ML-r²SCAN predicts that V4Rh5Sb5 (I-4) has an estimated least direct gap with spin-orbit coupling of 0.92 eV.

ML-r²SCAN predicts that K$_2$LiTaO$_4$ (C222$_1$) has an estimated least direct gap of 5.05 eV.